Estimates, from a fitted model

Columns: ML-estimated band gap [electronvolts]; ML-estimated melting point [K]; ML-estimated compression modulus [GPa]
Pd$_{0.75}$Ni$_{0.25}$O: 0.98 1591 182
RbGd$_2$AgSe$_4$ [Cmcm]: 1.82 1489 44.6
La$_{0.01}$Y$_{0.99}$VSe$_2$O$_8$: 2.65 1017 65
Gd0.92Sm0.08FeO3: 2.18 2002 184
CsZn0.33W1.67O6: 3.53 1236 63
K$_2$GeTe$_6$In$_2$: 1.31 828 15.6
Ni$_{0.1}$Cd$_{0.9}$BiBrO$_2$: 2.71 1129 52
Pb$_{0.8}$Ag$_{0.2}$Se: 0.40 1117 49.9
In$_{0.16}$B$_{0.84}$As: 1.58 1555 120
FeNbS$_4$: 0.73 1362 53
Cs$_{0.9}$Rb$_{0.1}$GeI$_3$: 1.63 711 13.7
YbH3: 1.81 997 56
Y$_{0.9}$La$_{0.1}$ZnO$_3$ [Pnma]: 3.97 1822 152
Te$_{0.48}$CdSe$_{0.52}$: 1.44 1372 47.3
MgY$_2$O$_4$ [Fd-3m]: 5.97 2480 139
AlRbI$_4$: 4.27 602 9.1
Cd0.17Ga0.8Sb0.83Te0.2: 0.77 961 54
Ru$_{0.95}$Pd$_{0.05}$Se$_{1.9}$: 0.81 1668 151
SnMgK$_2$Se$_4$: 2.43 1087 20.7
MgAl1.92As0.08S4: 3.96 1448 70
GeCl$_2$ (germanium dichloride): 4.09 415 19.2
Sr0.96Ba0.04Tb2NiO5: 2.45 2260 139
Cs2TaLu2AgS7: 2.00 1491 36.6
K0.784Tl0.016Fe1.6Se2: 0.57 1085 22.1